1. C$_{6}$H$_{4}$N$_{2}$O [I4/mmm]: ML-r²SCAN+rVV10 CBM effective mass 3.3 mₑ
2. NaLiMn(CO$_{3}$)(PO$_{4}$) [P2$_{1}$]: ML-r²SCAN+rVV10 CBM effective mass 2.27 mₑ
3. CsMgMnCl$_{6}$ [C2]: ML-r²SCAN+U CBM effective mass 8.7 mₑ
4. Ba$_{6}$Sb$_{2}$O$_{11}$ [P1]: ML-r2SCAN CBM effective mass 0.49 mₑ